Approximate values from a learned model for known or invented materials

| Compound | Symmetry | Method | Static k value |
|---|---|---|---|
| Th₃SbAs₃ | P2₁3, #198 | ML-r2SCAN and r2SCAN+rVV10 | 32.3 |
| AgAsS2 | P21 | ML-r2SCAN and r2SCAN+rVV10 | 12.2 |
| Mg₅CrSe₆ | C2/m, #12 | ML-r2SCAN0 | 15.6 |
| TlInGaP₃ | P1, #1 | ML-DFT (r2SCAN) | 14.9 |
| LaNi6BiN8O29 | Cc | ML-r2SCAN+U and HSE06 | 8.5 |
| SrP | P6̄2m, #189 | ML-r2SCAN and r2SCAN+rVV10 | 11.2 |
| ordered Al₀.₂₅In₀.₇₅Zn₃AgS₅ | C2/c, #15 | ML-DFT (r2SCAN) | 9.4 |
| Mg₂NiSiO₅ | C2/m, #12 | ML-r2SCAN+U, with HSE06's ε∞ | 7.7 |
| FeInF₅ | C2/c, #15 | ML-r2SCAN+U, with HSE06's ε∞ | 8.0 |
| BaSbO₃ | Fm3̄m, #225 | ML-r2SCANh | 31.8 |
| TlInAs2O7 | P-1 | ML-DFT (r2SCAN) | 13.5 |
| NiV₃O₉ | C2/m, #12 | ML-r2SCAN+U, with HSE06's ε∞ | 15.5 |
| ordered CsTe₁.₅Se₃.₅ | P1̄, #2 | ML-r2SCANh | 16.5 |
| Tb₂NBr₃ | C2/m, #12 | ML-r2SCAN and r2SCAN+rVV10 | 9.4 |
| Fr2Mg3Te4 | Ibam | ML-r2SCANh | 8.6 |
| LiBiS₂ | C2/c, #15 | ML-r2SCAN+U+rVV10 and HSE06 | 99 |
| ordered Sb₂Se₂.₂₅Te₀.₇₅ | P1̄, #2 | ML-r2SCAN and r2SCAN+rVV10 | 95 |
| K₄Zr₂Mo₂Se₃O₁₀ | Cm, #8 | ML-DFT (r2SCAN) | 12.5 |
| Lu₂MgSe₄ | P1̄, #2 | ML-DFT (r2SCAN) | 15.1 |
| Cs3FeO3 | C2/m | ML-r2SCAN+U and HSE06 | 10.9 |
| Tl₃ErSe₃ | R3̄, #148 | ML-r2SCAN and r2SCAN+rVV10 | 21.8 |
| ScHfTaO₆ | P4₂nm, #102 | ML-DFT (r2SCAN) | 29.6 |
| CuSc2B4O10 | P21/c | ML-r2SCAN and HSE06 | 11.3 |
| ZnNiSb₄S₈ | F4̄3m, #216 | ML-r2SCAN and HSE06 | 41.5 |
| Fe₄B₆O₁₅ | R3, #146 | ML-DFT (r2SCAN) | 9.1 |
| PbICl (lead chloroiodide) | P4/nmm, #129 | ML-r2SCAN and r2SCAN+rVV10 | 46.2 |
| K4Ce3PuS8 | R-3m | ML-r2SCAN+rVV10 | 11.8 |
| KNa₂(OH)₃ | P2₁/m, #11 | ML-r2SCAN and r2SCAN+rVV10 | 7.7 |
| ScAl₁₄P₁₅ | Cmc2₁, #36 | ML-DFT (r2SCAN) | 10.1 |
| ordered Ba₀.₅Ca₀.₅O | R3̄m, #166 | ML-r2SCANh | 27.9 |
| Al₄Fe₂Sn₃S₁₅ | Pbam, #55 | ML-DFT (r2SCAN) | 11.2 |
| HoGd₂O₄Cl | P4/mmm, #123 | ML-DFT (r2SCAN) | 17.0 |